Machine-learning estimates (not calculations)

Compound; Symmetry; Theory; R(633 nm) [%]
CoNiIn6; Pmn21; ML-DFT (r2SCAN); 64
Ru2 Si1 V1; Fm-3m; ML-DFT (r2SCAN); 55
Ga1 In12 Pd3; P4/mmm; ML-DFT (r2SCAN); 82
Fe1 O1 Y3; P4/nmm; ML-DFT (r2SCAN); 49